Estimates, from a fitted model

# ML-estimated elastic constant C44 [GPa]; ML-estimated volume per atom [Å³]
Li5Ho2PS8 = 29.4 18.7
Al0.934Fe0.156Cu0.9009Pd0.0091 = 65 13.4
Pt0.94Ir0.06C0.91 = 54 12.3
CaCdSn2 = 22.2 26
Zr10PIr6Pd = 62 18.3
Ge3Nb = 106 16.7
ordered K0.5Rb0.5Br = 4.41 39
RbGaPbF6 = 22.0 15.4
KRb2Fe2Cl9 = 6.4 28
Ca2.99Mg0.01Fe1.97Al0.03Si3O12 (Ia-3d) = 82 10.9
Re0.54Os0.46 = 216 14.3
CoV3 = 90 12.8
Hf0.66In0.34O1.909 = 90 11.9
SbS (P-6m2) = 24.0 25
MnCu2Si = 93 12.3
As2O3S2 = 7.3 18.4